Formula; Space group; Method; √⟨v_F²⟩ [×10⁵ m/s]
BaYb4TeAs3O7; F222; ML-r2SCAN; 0.95
La2GaFe2Sn3Pd; P-3m1, No. 164; ML-r2SCAN; 2.81
Zn3In; Pmmn, No. 59; ML-r2SCAN; 13.4
BaLaMnSe3; Cmcm; ML-r2SCAN+rVV10; 3.01
CaGdMg3Pd5; P-3m1; ML-r2SCAN; 6.36
LaPt2Fe; I4/mmm, No. 139; ML-r2SCAN; 4.31
Al2PtIn; P4/mmm, No. 123; ML-r2SCAN; 10.9
SiNi12Ag9Ge2; P-43m, No. 215; ML-r2SCAN+rVV10; 3.59
Cu9Ge2Pd3Pt4Rh; R3m; ML-r2SCAN; 5.82
BaPdInGe2; I4mm, No. 107; ML-r2SCAN; 7.31
ScPt2Ga; Cmcm; ML-r2SCAN; 5.34
ScCuGa; P4/nmm, No. 129; ML-r2SCAN; 4.94
MgTi8V2Zn2CrGa2; P63mc; ML-r2SCAN; 1.53
La4Ni2InB6; R-3m; ML-r2SCAN; 2.96
Li3RuRh4; I4/mmm, No. 139; ML-r2SCAN; 4.82
InW3Te3; P63/m, No. 176; ML-r2SCAN+rVV10; 5.05
Ni2Cu8Ag; P-1, No. 2; ML-r2SCAN; 6.40
YbPtAl; Pnma, No. 62; ML-r2SCAN; 2.87
Ba2Ta2Al; C2/c, No. 15; ML-r2SCAN; 2.64
Ce2CaIn2; P4/mbm, No. 127; ML-r2SCAN; 1.95
InPt2Zn; Cmmm; ML-r2SCAN; 11.3
NbNiRhIn; F-43m, No. 216; ML-r2SCAN; 2.36
UIr2Zn20; Fd-3m, No. 227; ML-r2SCAN; 4.01
AgZrSe2; P21/c, No. 14; ML-r2SCAN+rVV10; 2.76
Al4VMo3; Pmmm, No. 47; ML-r2SCAN; 3.56
Ta4NbW; C2/m; ML-r2SCAN; 5.34
TiCu2; Fm-3m; ML-r2SCAN; 3.84
BaNiGa3; Pnma, No. 62; ML-r2SCAN; 4.14
Ba2MgPt3Ga4; P-4m2, No. 115; ML-r2SCAN; 4.80
Pt2Se3; P21/m, No. 11; ML-r2SCAN; 3.98
Al3Ir4Ga; Amm2; ML-r2SCAN; 7.13
MnGe; P6/mmm, No. 191; ML-r2SCAN; 5.53